| Crystal | Theory | Remark | Result |
|---|---|---|---|
| β-AlxIn1−xGaO3 (x = 0.5)/β-AlxIn1−xGaO3 (x = 0.75) interface, (010) orientation, at the in-plane lattice constant of β-AlIn0.5Ga0.5O3 | an ML model of a dielectric-dependent hybrid with spin–orbit coupling | this method failed a lab check | VBM of β-Al0.5In0.5GaO3 relative to β-Al0.75In0.25GaO3 0.16 eV |
| PbTiO3/NaNb0.75Sb0.25O3 on KSbO3(001) | an ML model of a dielectric-dependent hybrid with spin–orbit coupling | this method failed a lab check | VBM of PbTiO3 relative to NaNb0.75Sb0.25O3 1.29 eV |